Estimates from a network trained on simulations for materials that may not exist:

[ML-r2SCAN, quasi-harmonic to first order] intermetallic Zr2Bi (P4/nmm): r²SCAN orientation-averaged coefficient of linear thermal expansion at 300 K = 9.3 ×10⁻⁶ K⁻¹
[ML-r2SCAN, quasi-harmonic to first order] Pt2CrAl (P4/mmm): r²SCAN orientation-averaged coefficient of linear thermal expansion at 300 K = 9.9 ×10⁻⁶ K⁻¹
[ML-r2SCAN+rVV10, quasi-harmonic to first order] IrICl2 (Pnma): r²SCAN orientation-averaged coefficient of linear thermal expansion at 300 K = 19.2 ×10⁻⁶ K⁻¹
[ML-r²SCAN] TiRu3Se8 (C2/m): average linear thermal expansion coefficient at 300 K = 10.0 ×10⁻⁶ K⁻¹